tetragonal intermetallic Fe₂Co₃Sn [P4/nmm, tetragonal] was studied in ML-DFT-r2SCAN, where its imaginary part of the interband dielectric function at 1.25 eV equals 24.1.
Within ML-DFT-r2SCAN, rhombohedral Ca₃CoB₄Pt₇ [R-3m, rhombohedral] is found to have an imaginary part of the interband dielectric function at 1.25 eV of 32.7.
Within ML-DFT-r2SCAN, tetragonal intermetallic LaZrTaIr₂ [I-4m2, tetragonal] is found to have an imaginary part of the interband dielectric function at 1.25 eV of 21.7.
Within ML-DFT-r2SCAN, orthorhombic intermetallic HfTaGa [Ima2, orthorhombic] is found to have an imaginary part of the interband dielectric function at 1.25 eV of 26.9.
Within ML-DFT-r2SCAN, tetragonal intermetallic SrCd₄Sn₂ [P4₂/mnm, tetragonal] is found to have an imaginary part of the interband dielectric function at 1.25 eV of 33.9.
Within ML-DFT-r2SCAN, orthorhombic intermetallic SrPdCa₄ [Cmcm, orthorhombic] is found to have an imaginary part of the interband dielectric function at 1.25 eV of 15.4.
Within ML-DFT-r2SCAN, cubic intermetallic HfGaNiSn [F-43m, cubic] is found to have an imaginary part of the interband dielectric function at 1.25 eV of 21.7.
cubic intermetallic YRuAl₃ [Pm-3m, cubic] was studied in ML-DFT-r2SCAN, where its imaginary part of the interband dielectric function at 1.25 eV equals 17.4.
cubic intermetallic Ca₃Al₂Zn₂Rh₄ [I-43m, cubic] was studied in ML-DFT-r2SCAN, where its imaginary part of the interband dielectric function at 1.25 eV equals 31.0.
Within ML-DFT-r2SCAN, hexagonal Mg₂FeGe (magnesium iron germanide) [P6₃/mmc, hexagonal] is found to have an imaginary part of the interband dielectric function at 1.25 eV of 23.2.
hexagonal intermetallic Ba₃Ga₅ [P6₃/mmc, hexagonal] was studied in ML-DFT-r2SCAN, where its imaginary part of the interband dielectric function at 1.25 eV equals 22.8.
Within ML-DFT-r2SCAN, monoclinic intermetallic Ru₂PdGa₂ [C2/c, monoclinic] is found to have an imaginary part of the interband dielectric function at 1.25 eV of 40.1.
Sr16Y7ScIn7AgC8 [Pm] was studied in ML-DFT-r2SCAN, where its imaginary part of the interband dielectric function at 1.25 eV equals 14.0.
Within ML-DFT-r2SCAN, Sc3Mn4InSi3 [I-4] is found to have an imaginary part of the interband dielectric function at 1.25 eV of 27.3.
Within ML-DFT-r2SCAN, tetragonal intermetallic SmGa₄ [I4/mmm, tetragonal] is found to have an imaginary part of the interband dielectric function at 1.25 eV of 39.7.
hexagonal intermetallic AuCu₆Ga [P6₃/mcm, hexagonal] was studied in ML-DFT-r2SCAN, where its imaginary part of the interband dielectric function at 1.25 eV equals 24.0.
cubic ordered MnAl₀.₅Ga₀.₅ [Fm-3m, cubic] was studied in ML-DFT-r2SCAN, where its imaginary part of the interband dielectric function at 1.25 eV equals 19.0.
monoclinic intermetallic Zr₃Ni₂In₄ [C2/m, monoclinic] was studied in ML-DFT-r2SCAN, where its imaginary part of the interband dielectric function at 1.25 eV equals 25.1.
Sb8RhCu2 [C2/m] was studied in ML-DFT-r2SCAN, where its imaginary part of the interband dielectric function at 1.25 eV equals 45.6.
orthorhombic intermetallic Sr₇NbFe₂Pd₂₅ [Pmn2₁, orthorhombic] was studied in ML-DFT-r2SCAN, where its imaginary part of the interband dielectric function at 1.25 eV equals 30.8.
Within ML-r²SCAN+rVV10, Ba2CoSiGe [Pmm2] is found to have an imaginary part of the interband dielectric function at 1.25 eV of 15.6.
Within ML-DFT-r2SCAN, tetragonal Y₅Mg₆Zr₃Zn₃Pd₆ [P4mm, tetragonal] is found to have an imaginary part of the interband dielectric function at 1.25 eV of 27.3.
orthorhombic intermetallic Ca₃Au₂Zn₉ [Immm, orthorhombic] was studied in ML-DFT-r2SCAN, where its imaginary part of the interband dielectric function at 1.25 eV equals 32.6.
Zr8Sc12C5N5 [Imma] was studied in ML-DFT-r2SCAN, where its imaginary part of the interband dielectric function at 1.25 eV equals 18.6.